Estimated by a model fitted to DFT

| Compound | Functional | Work of separation per unit area [J/m2] |
|---|---|---|
| Pbca HfO2(010) on Fm-3m BaS(100) | estimated r2SCAN+rVV10 | 0.94 |